Surrogate-model predictions for possibly hypothetical materials

With ML-r²SCAN, we obtain for O4PbSe [Cmcm] a magnetic moment per atom of 0.000 Bohr magnetons per atom.
With ML-r²SCAN, we obtain for Cu7I30Mn7Sr [R3m] a magnetic moment per atom of 0.628 Bohr magnetons per atom.
With ML-r²SCAN, we obtain for CrSb5Ti10 [I422] a magnetic moment per atom of 0.001 Bohr magnetons per atom.
With ML-r2SCAN+rVV10, we obtain for AlH2I3S [P21] a magnetic moment per atom of 0.000 Bohr magnetons per atom.
Calculations on GeSn3Zr5 [P63/mcm] with ML-r2SCAN+rVV10 yield a magnetic moment per atom of 0.000 Bohr magnetons per atom.
Calculations on AsLaP [P4/nmm] with ML-r2SCAN+rVV10 yield a magnetic moment per atom of 0.000 Bohr magnetons per atom.
With ML-r2SCAN+rVV10, we obtain for CdScAsSe4 [P21/c] a magnetic moment per atom of 0.000 Bohr magnetons per atom.
With ML-r²SCAN, we obtain for V2Mn4Zn3C3 [C2/c] a magnetic moment per atom of 0.001 Bohr magnetons per atom.